# Values estimated by a neural network for possibly hypothetical materials

* Pb2Ti3Sc12Ba9O37 (R3m): ML-DFT-r2SCAN density-of-states mass m_d* for holes 5.0 m_e
* HgGeN2 (I-42d): ML-DFT-r2SCAN magnetic moment 0.001 μB/atom
* Mg5Cd2Si8O22F2 (C2/m): ML-DFT-r2SCAN θ_Debye 586 K
* Si8H6CdCl2N4 (Cmcm): ML-r²SCAN+rVV10 shifted to the HSE06 gap n_∞ 2.09